Rough figures, taken from calculations and perturbed at random.

As for the F_O–F_O pair in monoclinic ZrO2 (remark: at or just beyond a band edge in HSE06), the acceptor ionization energy (0/−) with approximate hybrid DFT (HSE06) comes out at 4.89 eV.
Note on the W_In–v_Ga pair in monoclinic InGaZnO4 (No. 10, alloy with ordered site occupancy) (remark: W_In–v_Ga(0) can rearrange into a lower defect; W_In–v_Ga can rearrange into a lower defect): acceptor ionization energy (0/−) with approximate DFT (r2SCAN) is 2.11 eV.
For a system consisting of C_i in 4H-SiC, the approximate hybrid DFT (HSE06) double acceptor level (−/2−) above E_v is about 2.40 eV.
Applied to the Mg_B–Si_B pair in h-BN (No. 194), approximate DFT (r2SCAN) gives the donor level (+/0) above E_v as 0.71 eV.
Turning to the Si_Al–v_Al pair in 2H-AlN, the approximate PBE0 double donor level (2+/+) above E_v amounts to about 0.70 eV.
We report the approximate DFT (r2SCAN) triple acceptor level (2−/3−) above E_v for the Ge_Zr–Ti_Zr pair in baddeleyite (ZrO2) as 3.83 eV.
With approximate PBE0, the double acceptor level (−/2−) above E_v for O vacancy in monoclinic HfO2 (P21/c) is about 5.89 eV.
Turning to Al on Zr's site next to F on O's site in HfZrO4 (Pc, an ordered alloy), the approximate hybrid DFT (HSE06) double acceptor level (−/2−) above E_v amounts to about 5.32 eV.
The approximate DFT (r2SCAN) number for the donor level (+/0) above E_v of W_Zr in m-ZrO2 is 2.37 eV.
Property: donor level (+/0) above E_v; system: Zn on In's site next to interstitial F in bixbyite In2O3 (Ia-3) (remark: Zn_In–F_i(+1) can rearrange into a lower defect; Zn_In–F_i(0) can rearrange into a lower defect; the host may rearrange around Zn_In–F_i(0); Zn_In–F_i can rearrange into a lower defect); approximate hybrid DFT (HSE06) value: about 0.56 eV.
